formula; theory; remark; per-atom formation energy [eV/atom]
glassy La0.59Ti0.35Hf0.06Ox; ML-r²SCAN+rVV10; a learned potential made the glass; -3.65
melt-quenched amorphous W0.41B0.39Zn0.2; ML-DFT-r2SCAN; a learned potential made the glass; 0.14
amorphous Ga52In20Ge14Se14 oxide; ML-r²SCAN+rVV10; a learned potential made the glass; -1.86
amorphous Al47Si31La22 oxide; ML-r²SCAN+rVV10; a learned potential made the glass; -3.29
amorphous P35Fe29B23Hf13; ML-DFT-r2SCAN; a learned potential made the glass; -0.28
glassy Si0.53Y0.34La0.13Ox; ML-r²SCAN+rVV10; a learned potential made the glass; -3.41
glassy Se0.85In0.09S0.06; ML-r²SCAN+rVV10; a learned potential made the glass; -0.03
amorphous Zn40In32Ga28 oxide; ML-r²SCAN+rVV10; a learned potential made the glass; -1.76
melt-quenched amorphous Al0.75Nb0.14Ti0.11; ML-DFT-r2SCAN; a learned potential made the glass; -0.11
glassy Fe0.42Si0.29P0.15Pb0.14; ML-DFT-r2SCAN; a learned potential made the glass; 0.06
melt-quenched amorphous Fe0.6B0.23Nb0.17; ML-DFT-r2SCAN; a learned potential made the glass; 0.00
glassy Se0.52Ge0.37As0.11; ML-r²SCAN+rVV10; a learned potential made the glass; -0.13
amorphous Ge34Te57S9; ML-r²SCAN+rVV10; a learned potential made the glass; 0.02
amorphous Sn23Te51Se26; ML-r²SCAN+rVV10; a learned potential made the glass; -0.07
glassy Si0.77B0.16Li0.07Ox; ML-r²SCAN+rVV10; a learned potential made the glass; -2.89
glassy Se0.41As0.36S0.23; ML-r²SCAN+rVV10; a learned potential made the glass; -0.03
amorphous Ta75Si21Ga4 oxide; ML-r²SCAN+rVV10; a learned potential made the glass; -2.97
glassy zirconium silicon yttrium oxynitride (Zr0.39Si0.38Y0.23O0.809N0.717); ML-r²SCAN+rVV10; a learned potential made the glass; -2.51
glassy Si0.8Mg0.12Al0.08Ox; ML-r²SCAN+rVV10; a learned potential made the glass; -2.98
glassy boron silicon oxynitride (B0.53Si0.47O0.998N0.491); ML-r²SCAN+rVV10; a learned potential made the glass; -2.08
glassy Te0.38Ga0.26Sb0.19As0.17; ML-r²SCAN+rVV10; a learned potential made the glass; -0.13
glassy Zr0.57Al0.43Ox; ML-r²SCAN+rVV10; a learned potential made the glass; -3.49
amorphous Si57Cr43 at 2.384 g/cm³; ML-r²SCAN+rVV10; a learned potential made the glass; 0.22
amorphous Sn46Sb32Ge22 oxide; ML-r²SCAN+rVV10; a learned potential made the glass; -1.63